Machine-learning estimates, not calculations

Formula	Space group	System	Theory	Result
3C-SiC	F-43m, no. 216	Si-vacancy-assisted migration of Si-site Nb, 1+ charge state	surrogate r²SCAN	migration barrier 5.81 eV
h-BN	P6_3/mmc, no. 194	W on the B site complexed with an interstitial H atom	ML-HSE	binding energy (positive if they attract) (W_B(+1) + H_i(0) → W_B–H_i(+1)) 3.33 eV